an ML model of a dielectric-dependent hybrid with spin–orbit coupling gives the Sr₀.₅Ca₀.₅HfO₃–KTaO₃ heterointerface on a (001) Ba₀.₅Sr₀.₅Hf₀.₅Sn₀.₅O₃ substrate (remark: this method failed a lab check) a valence band offset of the first layer with respect to the second layer of -0.50 eV.